Machine-learning estimates, not calculations

We ran ML-HSE06 hybrid DFT on Cu migration by the interstitial mechanism in BAs [F-43m] (zinc-blende, charge -1) and found that its migration barrier is 1.13 eV.